* Bi (0001) on a Si-ended La₂SiO₅ (010) substrate: ML-r²SCAN+rVV10 (remark: this method failed a lab check) work of separation 0.35 J/m²
* Ag(111) on MoB2(10−14) (rhombohedral MoB2 structure): ML-r²SCAN+rVV10 (remark: this method failed a lab check) work of separation 2.33 J/m²
* Ag (111) on a RuO₂ (110) substrate: ML-r²SCAN+rVV10 (remark: this method failed a lab check) work of separation 1.45 J/m²
* Rh (001) on a WC-ended W₂C (110) substrate: ML-r²SCAN+rVV10 (remark: this method failed a lab check) work of separation 5.12 J/m²
* Pt₃Sn (111) on a Si₂N₂O (010) substrate: ML-r²SCAN+rVV10 (remark: this method failed a lab check) work of separation 2.04 J/m²
* Ag (111) on a Nb₂C (0001) substrate: ML-r²SCAN+rVV10 (remark: this method failed a lab check) work of separation 3.21 J/m²
* Ti (0001) on an α-silicon nitride-type Si₃N₄ (101̄0) substrate: ML-r²SCAN+rVV10 (remark: this method failed a lab check) work of separation 4.19 J/m²
* Ba (110) on a ZnGa₂O₄ (001) substrate: ML-r²SCAN+rVV10 (remark: this method failed a lab check) work of separation 1.70 J/m²
* Tl (0001) on a B-ended ReB₂ (0001) substrate: ML-r²SCAN+rVV10 (remark: this method failed a lab check) work of separation 1.01 J/m²
* Cu(001) on SrMoO3(110) (cubic perovskite structure): ML-r²SCAN+rVV10 (remark: this method failed a lab check) work of separation 1.59 J/m²
* Nb (110) on a Ni₂Si (101) substrate: ML-r²SCAN+rVV10 (remark: this method failed a lab check) work of separation 4.50 J/m²
* Co(0001) on Co-ended CoSi(111) (FeSi structure): ML-r²SCAN+rVV10 (remark: this method failed a lab check) work of separation 3.78 J/m²
* Na (110) on a corundum-type Al₂O₃ (112̄0) substrate: ML-r²SCAN+rVV10 (remark: this method failed a lab check) work of separation 0.78 J/m²
* Tl (0001) on a LiF (110) substrate: ML-r²SCAN+rVV10 (remark: this method failed a lab check) work of separation 0.33 J/m²
* Ru(0001) on N-ended Ta2N(0001) (ε-Fe2N structure): ML-r²SCAN+rVV10 (remark: this method failed a lab check) work of separation 3.07 J/m²
* Os (0001) on an Y₂Si₂O₇ (111) substrate: ML-r²SCAN+rVV10 (remark: this method failed a lab check) work of separation 1.16 J/m²
* Al₃Sc (111) on a Ta-ended tungsten carbide-type TaN (0001) substrate: ML-r²SCAN+rVV10 (remark: this method failed a lab check) work of separation 4.27 J/m²
* Y (0001) on a VC (110) substrate: ML-r²SCAN+rVV10 (remark: this method failed a lab check) work of separation 4.41 J/m²
* Au (111) on a Nb₂C (0001) substrate: ML-r²SCAN+rVV10 (remark: this method failed a lab check) work of separation 4.11 J/m²
* Pb(001) on MgO(001) (rock salt structure): ML-r²SCAN+rVV10 (remark: this method failed a lab check) work of separation 0.38 J/m²
* Zn(0001) on Si-ended La2SiO5(010) (X1 oxyorthosilicate structure): ML-r²SCAN+rVV10 (remark: this method failed a lab check) work of separation 0.62 J/m²
* Sr (001) on a CoSi₂ (111) substrate: ML-r²SCAN+rVV10 (remark: this method failed a lab check) work of separation 2.30 J/m²
* Nb (110) on a CoSi (110) substrate: ML-r²SCAN+rVV10 (remark: this method failed a lab check) work of separation 4.10 J/m²
* Tl (0001) on a NaTaO₃ (120) substrate: ML-r²SCAN+rVV10 (remark: this method failed a lab check) work of separation 0.31 J/m²